Values estimated by a neural network for possibly hypothetical materials (not calculations)

[ML-HSE06] Be4VS5 in P3m1, (10-12) surface, from the bulk band edges: E_vac − E_VBM = 5.45 eV
[ML-r2SCAN] C₂H₂N₆ in Pbam: m_h* = 4.5 m_e
[ML-r2SCAN with HSE06 band edges] interface between Ti₅Ge₃ and O-terminated diamond(100) (remark: this method failed a lab check): E_c − E_F at the interface = 3.08 eV
[ML-r2SCAN with HSE06's shift] glassy 41.2Al₂O₃-52.9SnO₂-5.9In₂O₃ (mol%) (remark: a learned potential made the glass; this method failed a lab check): predicted Tauc bandgap E_g = 3.30 eV
[ML-r2SCAN+U] Cs₃CrF₈ in I4̄2m: formation energy = -2.80 eV atom⁻¹
[ML-HSE06] indium titanate in Pnma, Mg incorporated on the In sublattice (remark: further charges may be stable): acceptor level (−/0) above E_v = 0.91 eV
[ML-HSE06] Gd3W2P3N12 in P2: predicted bandgap = 2.50 eV
[ML-HSE06] Gd₇LuS₁₂ in R3m: high-frequency dielectric constant = 5.54
[ML-DD-RSH-CAM] C12H8ClNO5S in P-1, F on O's site (remark: further charges may be stable): donor level (0/+) above E_v = 1.34 eV
[ML-r2SCAN] (001)-oriented NdZrIr surface in P4/nmm: E_surf = 0.91 J m⁻²
[ML-r2SCAN+D3] amorphous As33Te18Ge4Se45 (remark: a learned potential made the glass): per-atom formation energy = 0.00 eV atom⁻¹
[ML-r2SCAN+rVV10 with HSE06 band edges] W₃Te₂Se₄ in P6̄m2, vanadium incorporated on the W sublattice (remark: further charges may be stable): acceptor level (−/0) above E_v = 0.20 eV